Estimates from a network trained on simulations for possibly hypothetical materials (not calculations).

With ML-r2SCAN+rVV10 with HSE06 band edges, we obtain for the cubic KF (100)/orthorhombic La2TiO5 (010) heterojunction a valence band lineup (KF measured from La2TiO5) of -2.79 eV.
With ML-r2SCAN+rVV10, we obtain for tetragonal NaTl3In4Se8 in I4/mcm (remark: without LO-TO splitting) a highest optical phonon frequency at Γ of 240 cm⁻¹.
With ML-HSE06+SOC, we obtain for Al0.1875Ga0.8125P0.6875Sb0.3125/ZnSe on ZnTe(110) (remark: this method failed a lab check) a conduction band lineup (ZnSe measured from Al0.1875Ga0.8125P0.6875Sb0.3125) of -0.06 eV.
With ML-r2SCAN, we obtain for hexagonal Er2Zn3Cu2Rh2 in P-6m2 an electrical resistivity at 300 K of 24.3 μΩ cm.
Calculations on a monoclinic Fe3(OH)9·H2O(101) slab in P2_1 (from the bulk band edges) with ML-HSE06 yield an ionization potential of 7.23 eV.
Calculations on amorphous In0.43Hf0.38W0.19O1.98 with ML-r2SCAN (remark: a learned potential made the glass) yield an ε(0) of 16.8.
Calculations on a neutral iron vacancy (VFe) in hexagonal Fe3Ge in P6_3/mmc (Fe-rich) with ML-r2SCAN yield an energy of formation of 0.93 eV.
With ML-r2SCAN+rVV10, we obtain for the SrCl2 bilayer (remark: this method failed a lab check) an interfacial work of separation of 0.266 J/m2.